Sn$_{2}$Zn$_{3}$Ca in No. 12
functional: ML-r²SCAN
estimated E$_{g}$: 0.00 eV